Calculated results with some random noise added

1. C (Fd-3m), Mg on C's site next to interstitial C: approximate hybrid DFT (HSE06) (remark: Mg_C–C_i(+1) has rearranged away from the named sites) transition level above valence band (+1/-1) 2.95 eV
2. monoclinic HfO2, diffusion of interstitial Cu, q = +1: approximate DFT (r2SCAN) migration barrier (within the (1 0 0) plane) 2.17 eV
3. Si, complex formed by a C substitutional and O in an interstitial position (C_{Si}–O_{i}): approximate hybrid DFT (HSE06) binding energy (positive if they attract) (C_Si(0) + O_i(0) → C_Si–O_i(0)) 0.56 eV
4. β-Ga2O3 (C2/m), C on O's site next to In on Ga's site: approximate hybrid DFT (HSE06) binding energy (positive if they attract) (between neutral defects) -0.2 eV
5. beta-Si3N4, complex formed by B at the Si position and B at the Si position (B_{Si}–B_{Si}): approximate hybrid DFT (HSE06) binding energy (positive if they attract) (B_Si(-1) + B_Si(0) → B_Si–B_Si(-1)) 0.71 eV
6. zinc-blende GaAs (F-43m), As on Ga's site next to Mg on Ga's site: approximate hybrid DFT (HSE06) transition level below conduction band (+1/0) 1.02 eV
7. Ge, complex formed by an Al substitutional and an As substitutional (Al_{Ge}–As_{Ge}): approximate hybrid DFT (HSE06) binding energy (positive if they attract) (Fermi level at the conduction band's bottom) 0.82 eV
8. HfZrO4 (Pc), La on Zr's site next to Y on Hf's site, an ordered alloy: approximate hybrid DFT (HSE06) (remark: the host may rearrange around La_Zr–Y_Hf(+2); the host may rearrange around La_Zr–Y_Hf(+1)) transition level above valence band (+2/+1) 0.14 eV
9. alpha-quartz SiO2 (P3_221, trigonal), complex formed by C at the Si position and Zr at the Si position (C_{Si}–Zr_{Si}): approximate hybrid DFT (HSE06) binding energy (positive if they attract) (between neutral defects) 0.74 eV
10. 4H-SiC, migration of the B_{Si}–V_{Si} pair, q = -2, unpaired electrons: 3: approximate DFT (r2SCAN) migration barrier (within the (0 0 1) plane) 2.8 eV
11. AlAs, complex formed by Be at the Al position and H in an interstitial position (Be_{Al}–H_{i}): approximate hybrid DFT (HSE06) binding energy (positive if they attract) (Fermi level at mid-gap) 1.05 eV
12. sinoite (Si2N2O), complex formed by P at the Si position and P at the Si position (P_{Si}–P_{Si}): approximate hybrid DFT (HSE06) (remark: some electrons of P_Si–P_Si(-4) may be the host's own; P_Si–P_Si(-4) may not be converged) transition level above valence band (-2/-4) 5.96 eV
13. alpha-Al2O3 (R-3c), C on O's site next to Ge on Al's site: approximate hybrid DFT (HSE06) (remark: C_O–Ge_Al(-3) has rearranged away from the named sites) binding energy (positive if they attract) (C_O(-2) + Ge_Al(-1) → C_O–Ge_Al(-3)) 0.51 eV
14. wurtzite AlN (P63mc), Al vacancy: approximate hybrid DFT (HSE06) (remark: v_Al can rearrange into a lower defect) transition level above valence band (-2/-3) 3.35 eV
15. GaN, complex formed by Be at the Ga position and P at the N position (Be_{Ga}–P_{N}): approximate hybrid DFT (HSE06) (remark: Be_Ga–P_N(+5) can rearrange into a lower defect; Be_Ga–P_N(+5) has rearranged away from the named sites; Be_Ga–P_N(+5) may not be converged; Be_Ga–P_N can rearrange into a lower defect) transition level above valence band (+5/+1) 0.78 eV
16. A-type La2O3, lanthanum–oxygen divacancy (V_{La}–V_{O}): approximate hybrid DFT (HSE06) binding energy (positive if they attract) (v_La(-3) + v_O(0) → v_La–v_O(-3)) -0.05 eV
17. tetragonal SrTiO3 (I4/mcm, tetragonal), complex formed by Na at the Sr position and Na at the Sr position (Na_{Sr}–Na_{Sr}): approximate hybrid DFT (HSE06) (remark: sensitive to the host's soft mode; the perfect host can distort, which the reference lacks; the host may rearrange around Na_Sr–Na_Sr(0)) binding energy (positive if they attract) (between neutral defects) 0.32 eV
18. zircon-type HfSiO4, complex formed by Al at the Si position and Al at the Si position (Al_{Si}–Al_{Si}): approximate hybrid DFT (HSE06) binding energy (positive if they attract) (Fermi level at the conduction band's bottom) -0.25 eV
19. BN (F-43m, cubic), complex formed by a B vacancy and H in an interstitial position (V_{B}–H_{i}): approximate hybrid DFT (HSE06) transition level above valence band (0/-1) 2.2 eV
20. monoclinic ZrO2 (P2_1/c, monoclinic), complex formed by Ca at the Zr position and Ga at the Zr position (Ca_{Zr}–Ga_{Zr}): approximate hybrid DFT (HSE06) (remark: the host may rearrange around Ca_Zr–Ga_Zr(+1); a lower state of Ca_Zr–Ga_Zr(+1) may be missing; the host may rearrange around Ca_Zr(0); the host may rearrange around Ga_Zr(+2)) binding energy (positive if they attract) (Fermi level at the host's own trapped hole's level) 1.2 eV
21. c-In2O3, complex formed by Mg at the In position and Zr at the In position (Mg_{In}–Zr_{In}): approximate hybrid DFT (HSE06) binding energy (positive if they attract) (Fermi level at the conduction band's bottom) 0.84 eV
22. cubic Sc2O3 (Ia-3, cubic), complex formed by Zr at the Sc position and an O vacancy (Zr_{Sc}–V_{O}): approximate hybrid DFT (HSE06) binding energy (positive if they attract) (Zr_Sc(-1) + v_O(0) → Zr_Sc–v_O(-1)) 0.26 eV
23. 2H-WSe2 (P63/mmc), P on Se's site next to Ta on W's site: approximate hybrid DFT (HSE06) transition level above valence band (0/-1) -0.03 eV
24. zinc-blende CdTe (F-43m), Cl on Te's site next to Ga on Cd's site: approximate hybrid DFT (HSE06) binding energy (positive if they attract) (Cl_Te(+1) + Ga_Cd(+1) + 2 e⁻ → Cl_Te–Ga_Cd(0)) 0.71 eV